Estimates for ideal, clean interfaces

Au(001) on TiSi2(010) (C54 structure)
functional: ML-predicted r²SCAN+rVV10
remark: this method has passed no lab check, and failed one on pairs that react
work of separation: 2.67 J m-2